Ir3Ag on amorphous ZrO2 with 4.5 O/nm² between them by ML-r2SCAN meta-GGA (remark: a learned potential made the glass) -> W_sep (unrelaxed) 2.34 J m-2